crystal & functional & remark & result \\
\hline
amorphous Al47Ga20Mg19Sr14 oxide & ML-DFT (r2SCAN) & a learned potential made the glass & estimated E$_{gap}$ (incl. tail states) 3.7 eV \\
amorphous Ga17As9S74 & ML-hybrid DFT (HSE06) & a learned potential made the glass & estimated E$_{g}$ (without band tails) 2.3 eV \\
melt-quenched amorphous 90.6SiO$_{2}$–4.2Ta$_{2}$O$_{5}$–5.2TiO$_{2}$ (mol%) & ML-DFT (r2SCAN) & a learned potential made the glass & estimated E$_{gap}$ (incl. tail states) 4.2 eV \\
melt-quenched amorphous As$_{30}$Si$_{13}$Se$_{57}$ & ML-r2SCAN+D3 & a learned potential made the glass & estimated E$_{g}$ (without band tails) 1.9 eV \\
amorphous Ga29Sb12S45Se14 & ML-r2SCAN+D3 & a learned potential made the glass & estimated E$_{g}$ (without band tails) 2.0 eV \\
amorphous Al49Y30Ti12Si9 oxide & ML-DFT (r2SCAN) & a learned potential made the glass & estimated E$_{gap}$ (incl. tail states) 3.5 eV \\
melt-quenched amorphous Sb$_{15}$Ge$_{23}$Ga$_{29}$Se$_{33}$ & ML-r2SCAN+D3 & a learned potential made the glass & estimated E$_{g}$ (without band tails) 1.4 eV \\
melt-quenched amorphous As$_{20}$Si$_{7}$Se$_{50}$Te$_{23}$ & ML-r2SCAN+D3 & a learned potential made the glass & estimated E$_{g}$ (without band tails) 1.4 eV \\
melt-quenched amorphous 52SiO$_{2}$–48MgO (mol%) & ML-DFT (r2SCAN) & a learned potential made the glass & estimated E$_{gap}$ (incl. tail states) 4.3 eV \\
melt-quenched amorphous 30.8Ta$_{2}$O$_{5}$–49.6SiO$_{2}$–19.5Al$_{2}$O$_{3}$ (mol%) & ML-DFT (r2SCAN) & a learned potential made the glass & estimated E$_{gap}$ (incl. tail states) 3.7 eV \\
melt-quenched amorphous 72.6SiO$_{2}$–15.3Y$_{2}$O$_{3}$–12.1Al$_{2}$O$_{3}$ (mol%) & ML-hybrid DFT (HSE06) & a learned potential made the glass & estimated E$_{gap}$ (incl. tail states) 5.8 eV \\
amorphous Sb54Al46 oxynitride with 33% N & ML-hybrid DFT (HSE06) & a learned potential made the glass & estimated E$_{gap}$ (incl. tail states) 2.9 eV \\
melt-quenched amorphous Ge$_{20}$Si$_{9}$Sb$_{5}$Se$_{42}$S$_{24}$ & ML-r2SCAN+D3 & a learned potential made the glass & estimated E$_{g}$ (without band tails) 2.0 eV \\
amorphous Si52Sc48 oxynitride with 5% N & ML-hybrid DFT (HSE06) & a learned potential made the glass & estimated E$_{gap}$ (incl. tail states) 5.0 eV \\
melt-quenched amorphous Ga$_{14}$Ge$_{9}$Se$_{77}$ & ML-hybrid DFT (HSE06) & a learned potential made the glass & estimated E$_{g}$ (without band tails) 2.0 eV \\
melt-quenched amorphous Si$_{34}$Sb$_{12}$S$_{54}$ & ML-r2SCAN+D3 & a learned potential made the glass & estimated E$_{g}$ (without band tails) 2.2 eV \\